Surrogate-model predictions

Formula, Symmetry, System, Functional, Migration barrier [eV]
polar orthorhombic hafnium(IV) oxide, Pca21, "vacancy-mediated As diffusion on the O sublattice, charge state -1", estimated r²SCAN, 3.05
tetragonal zirconium(IV) oxide, P42/nmc, "migration of the Ag interstitial, charge state +1", ML-estimated HSE06, 1.65
GaSb, F-43m, "Sr migration by the vacancy mechanism, zinc-blende, on Ga's site, paired with a vacancy of Ga, charge +2", ML-estimated r²SCAN, 1.96
3C-carborundum, F-43m, "migration of the As interstitial, charge state -1", ML-r²SCAN, 1.74
Si, Fd-3m, "Cd migration by the interstitial mechanism, diamond-cubic, charge 0", surrogate r²SCAN, 0.84
anatase titanium(IV) oxide, I41/amd, "vacancy-mediated Ga diffusion on the O sublattice, charge state +1", ML-estimated r²SCAN, 2.43
fcc gold, Fm-3m, vacancy-mediated O diffusion on the Au sublattice, ML-r²SCAN, 0.19
GeO2, P42/mnm, "S migration by the interstitial mechanism, rutile, charge +2", ML-predicted HSE06, 1.5
tetragonal tin(II) oxide, P4/nmm, "migration of the Br interstitial, charge state +1", ML-predicted r²SCAN, 0.68
bixbyite yttrium sesquioxide, Ia-3, "migration of the Ge interstitial, charge state +2", surrogate r²SCAN, 1.44
wurtzite zinc monoxide, P63mc, "vacancy-mediated Lu diffusion on the Zn sublattice, charge state -1", ML-predicted r²SCAN, 1.34
garnet Y3Al5O12, Ia-3d, "vacancy-mediated I diffusion on the O sublattice, charge state +3", surrogate r²SCAN, 2.77
fluorite-type calcium difluoride, Fm-3m, "vacancy-mediated Ta diffusion on the Ca sublattice, charge state +1", ML-r²SCAN, 2.94
rhombohedral lithium metatantalate, R3c, "migration of the Ge interstitial, charge state 0", ML-predicted r²SCAN, 0.83
θ-aluminum(III) oxide, C2/m, "vacancy-mediated Cl diffusion on the O sublattice, charge state -1", surrogate HSE06, 4.82
zinc-blende ZnSe, F-43m, "migration of the Al interstitial, charge state -1", estimated r²SCAN, 1.06
rock-salt magnesium monoxide, Fm-3m, "migration of the Cl interstitial, charge state -1", surrogate r²SCAN, 1.46